Estimated by a model fitted to DFT

Crystal  Functional  Remark  Work of separation [J/m^2]
KCl(110) [Fm-3m] on a MgSe<sub>2</sub>(100) [Pa-3] substrate  estimated r2SCAN+rVV10  -  0.33
R-3c Ti2O3(0001) on Fm-3m CeO2(111)  estimated r2SCAN+rVV10  this method failed a lab check: work of separation  2.46
Ga(010) on W2C(101) (ζ-Fe2N structure)  estimated r2SCAN+rVV10  this method has passed no lab check, and failed one on pairs that react  3.07
Dy(10-10) [P6<sub>3</sub>/mmc] on an YSi<sub>2</sub>(10-10) [P6/mmm] substrate  estimated r2SCAN+rVV10  -  2.59
PtAl(110) [P2<sub>1</sub>3] on a VNi<sub>3</sub>(112) [I4/mmm] substrate  estimated r2SCAN+rVV10  -  3.69
Co(10-11) [P6<sub>3</sub>/mmc] on a NbPd<sub>3</sub>(001) [I4/mmm] substrate  estimated r2SCAN+rVV10  -  4.73
Pm-3m HoTl(111) on Imma BaAg2(011)  estimated r2SCAN+rVV10  -  1.37
LuPd(100) [Pm-3m] on a PtSn<sub>2</sub>(111) [Fm-3m] substrate  estimated r2SCAN+rVV10  -  2.43
TiRe(110) [Pm-3m] on a BaHCl(001) [P4/nmm] substrate  estimated r2SCAN+rVV10  this method failed a lab check: work of separation  0.87
TiSi<sub>2</sub>(010) [Fddd] on an In<sub>6</sub>WO<sub>12</sub>(0001) [R-3] substrate  estimated r2SCAN+rVV10  this method failed a lab check: work of separation  1.51
PdTe(10-11) [P6<sub>3</sub>/mmc] on a TaSi<sub>2</sub>(0001) [P6<sub>4</sub>22] substrate  estimated r2SCAN+rVV10  -  2.69
Cmcm ScGe2(021) on I4/mmm Bi2O2Se(103)  estimated r2SCAN+rVV10  this method failed a lab check: work of separation  1.24
ZnV<sub>2</sub>O<sub>6</sub>(001) [C2/m] on a SnS<sub>2</sub>(0001) [P-3m1] substrate  estimated r2SCAN+rVV10  -  0.25
Fddd Sc2Te3(001) on F-43m ZnTe(110)  estimated r2SCAN+rVV10  -  0.79
Pd<sub>2</sub>Si(11-21) [P-62m] on an InAs(110) [F-43m] substrate  estimated r2SCAN+rVV10  this method failed a lab check: work of separation  1.32
Ba<sub>3</sub>SiO<sub>5</sub>(001) [I4/mcm] on a Cs<sub>2</sub>ZrCl<sub>6</sub>(100) [Fm-3m] substrate  estimated r2SCAN+rVV10  -  0.38